Surrogate-model predictions

Compound, Theory, Remark, Work of separation [J/m2]
Ti3O (0001) on LuMg (100), surrogate r2SCAN+rVV10, -, 3.19
Nb5B6 (010) on InNbO4 (010), surrogate r2SCAN+rVV10, this method failed a lab check: work of separation, 3.15
AlB2-type YSi2 (10-10) on V3B2 (201), surrogate r2SCAN+rVV10, -, 3.38
ZrNi3 (0001) on YNiSb (100), surrogate r2SCAN+rVV10, this method failed a lab check: work of separation, 2.64
Pnna GeAsSe(001) on Fm-3m BaS(100), surrogate r2SCAN+rVV10, -, 0.37